Rb3Li3Cu2Ag2H2F12 [P-1] by ML-r²SCAN -> predicted band gap 1.2 eV
Sr2AgAl [R-3] by ML-r²SCAN -> predicted band gap 0.0 eV